Machine-learning estimates, not calculations

anatase (titanium dioxide), Te–F defect pair (Te(O)–F(i)); ML-estimated DFT-HSE06; binding energy Eb (positive means attraction) for Te(O)× + F(i)′ -> (Te(O)-F(i))′ 0.42 eV
α-quartz SiO2 (space group P3221), Cu on Si's site next to Ga on Si's site; ML-DFT-HSE06 (remark: shallow levels aren't counted); trap level Et − Ev (3−/4−) 5.78 eV
monoclinic zirconium dioxide, Fe–F defect pair (Fe(Zr)–F(i)); surrogate DFT-HSE06; binding energy Eb (positive means attraction) for Fe(Zr)′′ + F(i)′ -> (Fe(Zr)-F(i))′′′ -0.14 eV
wurtzite AlN (space group P63mc), Cl on N's site next to S on N's site; ML-estimated DFT-HSE06 (remark: shallow levels aren't counted); trap level Et − Ev (+/0) 5.23 eV
argutite (germania), Te–Zr defect pair (Te(O)–Zr(Ge)); surrogate DFT-HSE06 (remark: shallow levels aren't counted); trap level Et − Ev (5+/4+) 0.21 eV
2H-MoS2 (space group P63/mmc), Na on Mo's site next to O on S's site; surrogate DFT-HSE06; binding energy Eb (positive means attraction) for Na(Mo)′ + O(S)× -> (Na(Mo)-O(S))′ 1.06 eV
monoclinic hafnia, Ta–Cu defect pair (Ta(Hf)–Cu(i)); surrogate DFT-HSE06 (remark: shallow levels aren't counted); trap level Et − Ev (3+/2+) 2.09 eV
alpha-Al2O3 (space group R-3c), Ca on Al's site next to K on Al's site; surrogate DFT-HSE06 (remark: shallow levels aren't counted); trap level Et − Ev (2+/+) 0.6 eV
zinc-blende gallium phosphide, diffusion of interstitial vanadium, +1 charge state; surrogate DFT-r2SCAN; migration barrier 1 eV
HfZrO4 (space group Pc), Ag on Hf's site next to La on Hf's site, an ordered alloy; ML-predicted DFT-HSE06; binding energy Eb (positive means attraction) for Ag(Hf)× + La(Hf)× -> (Ag(Hf)-La(Hf))× 0.93 eV
diamond cubic silicon, Pd–Ni defect pair (Pd(Si)–Ni(i)); surrogate DFT-HSE06 (remark: shallow levels aren't counted); acceptor ionization energy (0/−) 0.83 eV
h-boron nitride (space group P63/mmc), C–P defect pair (C(N)–P(B)); estimated DFT-HSE06; binding energy Eb (positive means attraction) for neutral pair from neutral constituents 3.04 eV